Estimated by a model fitted to DFT

At the estimated r2SCAN+rVV10 level, the Ca₃SnO(110)/ZnWO₄(010) interface shows a work of interfacial separation of 1 J/m^2.

At the estimated r2SCAN+rVV10 level, the hexagonal Co(0001)/Ta₂Ni(110) interface shows a work of interfacial separation of 5.15 J/m^2.

According to estimated r2SCAN+rVV10, P212121 BeO2H2(001) on C2/m SrBi2O4(100) has a work of interfacial separation of 0.28 J/m^2.

According to estimated r2SCAN+rVV10, the NiAl(110)/Fe₃O₄(100) interface has a work of interfacial separation of 1.96 J/m^2.

At the estimated r2SCAN+rVV10 level, the LaPd₃(100)/Nb₂Se₉(001) interface (remark: this method failed a lab check: work of separation) shows a work of interfacial separation of 2.31 J/m^2.

According to estimated r2SCAN+rVV10, the Nd(0001)/MoO₃(100) interface (remark: this method failed a lab check: work of separation) has a work of interfacial separation of 3.91 J/m^2.

At the estimated r2SCAN+rVV10 level, P-6m2 MoP(0001) on I-42d SiO2(101) (remark: this method failed a lab check: work of separation) shows a work of interfacial separation of 2.71 J/m^2.

At the estimated r2SCAN+rVV10 level, the TmOI(001)/CaZn₂P₂(101̄1) interface shows a work of interfacial separation of 0.37 J/m^2.

According to estimated r2SCAN+rVV10, the DyH₂(111)/Mg(101̄1) interface has a work of interfacial separation of 1.11 J/m^2.

According to estimated r2SCAN+rVV10, the ZnGeN₂(100)/CaCd₂P₂(101̄1) interface has a work of interfacial separation of 1.15 J/m^2.

At the estimated r2SCAN+rVV10 level, P6/mmm ScB2(11-20) on R-3c LaCuO3(01-12) shows a work of interfacial separation of 6.47 J/m^2.

At the estimated r2SCAN+rVV10 level, Im-3m Na(110) on Fd-3m LaRu2(100) shows a work of interfacial separation of 1.26 J/m^2.

At the estimated r2SCAN+rVV10 level, P21/c TaON(100) on Fm-3m K2S(110) shows a work of interfacial separation of 0.61 J/m^2.

At the estimated r2SCAN+rVV10 level, the BaAg₂(112)/LaSe(100) interface shows a work of interfacial separation of 1 J/m^2.

According to estimated r2SCAN+rVV10, Im-3m Li(100) on Pnma CoB(210) has a work of interfacial separation of 2.45 J/m^2.

According to estimated r2SCAN+rVV10, the BiTi₈O₇(010)/Rh(111) interface has a work of interfacial separation of 3.75 J/m^2.

At the estimated r2SCAN+rVV10 level, the HfIr₃(110)/Ta₃B₂(110) interface shows a work of interfacial separation of 5.83 J/m^2.

According to estimated r2SCAN+rVV10, the LuRh₂(100)/ZrS₂(0001) interface (remark: this method failed a lab check: work of separation) has a work of interfacial separation of 1.71 J/m^2.

According to estimated r2SCAN+rVV10, Im-3m Na(110) on Pm-3m SrTl(111) has a work of interfacial separation of 0.86 J/m^2.

At the estimated r2SCAN+rVV10 level, the WTe₂(001)/RbDyO₂(101̄1) interface (remark: this method failed a lab check: work of separation) shows a work of interfacial separation of 0.29 J/m^2.

At the estimated r2SCAN+rVV10 level, the Yb(100)/TaTe₂(201̄) interface shows a work of interfacial separation of 1.63 J/m^2.

According to estimated r2SCAN+rVV10, Pm-3m LaSn3(110) on I41/a CaWO4(112) (remark: this method failed a lab check: work of separation) has a work of interfacial separation of 0.86 J/m^2.

According to estimated r2SCAN+rVV10, the NaBr(100)/Cu₂CdSiTe₄(001) interface has a work of interfacial separation of 0.32 J/m^2.

At the estimated r2SCAN+rVV10 level, the MgSiAs₂(101)/GaSb(100) interface shows a work of interfacial separation of 1.19 J/m^2.

According to estimated r2SCAN+rVV10, P-3m1 TiTe2(0001) on Fm-3m Li2Se(111) (remark: this method failed a lab check: work of separation) has a work of interfacial separation of 0.28 J/m^2.

At the estimated r2SCAN+rVV10 level, the Ba₂PCl(011̄2)/rhombohedral Al₂O₃(0001) interface shows a work of interfacial separation of 1.46 J/m^2.

At the estimated r2SCAN+rVV10 level, P63/mmc CuS(0001) on Pmc21 InGaN2(010) [wurtzite (10-10)] (remark: this method failed a lab check: work of separation) shows a work of interfacial separation of 1.63 J/m^2.

According to estimated r2SCAN+rVV10, I4/mcm Ta2B(101) on P4/mmm TiAlN2(001) [rock salt (100)] has a work of interfacial separation of 3.97 J/m^2.

According to estimated r2SCAN+rVV10, the CdUO₄(010)/AlNbO₄(001) interface has a work of interfacial separation of 0.86 J/m^2.

According to estimated r2SCAN+rVV10, Al(111) on NbSi2(0001) (C40 structure) (remark: this method has passed no lab check, and failed one on pairs that react) has a work of separation (WoS) of 2.71 J/m^2.

According to estimated r2SCAN+rVV10, the AcH₂(111)/ScSi(010) interface has a work of interfacial separation of 1.48 J/m^2.

According to estimated r2SCAN+rVV10, the SrTl(111)/BiOI(001) interface (remark: this method failed a lab check: work of separation) has a work of interfacial separation of 0.73 J/m^2.